According to ML-r2SCAN shifted to the HSE06 gap, MgZnCd2Se4 (I-42m, #121) has a no(589 nm) of 2.6.
At the ML-r2SCAN+rVV10 shifted to the HSE06 gap level, CdAl2I6 (R3, #146) shows a no(589 nm) of 2.2.
According to ML-r2SCAN+U shifted to the HSE06 gap, CaNi2F6 (P-31m, #162) has a no(589 nm) of 1.5.
At the ML-r2SCAN shifted to the HSE06 gap level, K3Ir3NpS8 (R-3m) shows a no(589 nm) of 3.1.
At the ML-r2SCAN shifted to the HSE06 gap level, Sr2CuAmO6 (I4/mmm, #139) shows a no(589 nm) of 3.4.
According to ML-r2SCAN shifted to the HSE06 gap, Al2Te2O5Se2 (I4/mmm, #139) has a no(589 nm) of 3.0.
At the ML-r2SCAN+rVV10 shifted to the HSE06 gap level, RbLiH2Cl4 (I422, #97) shows a no(589 nm) of 1.6.
At the ML-r2SCAN+U shifted to the HSE06 gap level, FrAlMo2O8 (P-3m1, #164) shows a no(589 nm) of 1.8.
At the ML-r2SCAN+rVV10 shifted to the HSE06 gap level, CsYCdCl6 (P312) shows a no(589 nm) of 1.7.
At the ML-r2SCAN+U shifted to the HSE06 gap level, Ra2CaFe2O6 (I4/mmm) shows a no(589 nm) of 2.2.
At the ML-r2SCAN shifted to the HSE06 gap + SOC level, MgYNpO6 (P-31c, #163) shows a no(589 nm) of 2.2.
According to ML-r2SCAN+rVV10 shifted to the HSE06 gap, Ho7IrI12 (R-3) has a no(589 nm) of 2.4.
At the ML-r2SCAN+U shifted to the HSE06 gap level, LaCoO4 (I4_1/amd, #141) shows a no(589 nm) of 2.5.
At the ML-r2SCAN shifted to the HSE06 gap level, BaAl2Sb2O7 (R32) shows a no(589 nm) of 1.9.
At the ML-r2SCAN shifted to the HSE06 gap level, CsTeF6 (R-3m, #166) shows a no(589 nm) of 1.5.
According to ML-r2SCAN+U shifted to the HSE06 gap, CaMnW2O8 (I-4, #82) has a no(589 nm) of 2.1.
At the ML-r2SCAN+rVV10 shifted to the HSE06 gap level, K2SrCaSb2 (P-4m2, #115) shows a no(589 nm) of 2.9.
At the ML-r2SCAN shifted to the HSE06 gap level, AcCr2AmO6 (P4_2/ncm, #138) shows a no(589 nm) of 2.3.
According to ML-r2SCAN shifted to the HSE06 gap, RbNaAmNbO5 (P4/nmm, #129) has a no(589 nm) of 1.9.
According to ML-r2SCAN+U shifted to the HSE06 gap, BaFe2O(BO3)2 (R32, #155) has a no(589 nm) of 1.7.
According to ML-r2SCAN+U+rVV10 shifted to the HSE06 gap, Po2CoCl6 (P-31m, #162) has a no(589 nm) of 2.4.
According to ML-r2SCAN shifted to the HSE06 gap, Sr3LaRhO6 (R-3c, #167) has a no(589 nm) of 2.1.
According to ML-r2SCAN shifted to the HSE06 gap, Na5Dy4Ge4O16F (I-4) has a no(589 nm) of 1.8.
According to ML-r2SCAN shifted to the HSE06 gap, Ni2Pt3O8 (P3_1, #144) has a no(589 nm) of 2.8.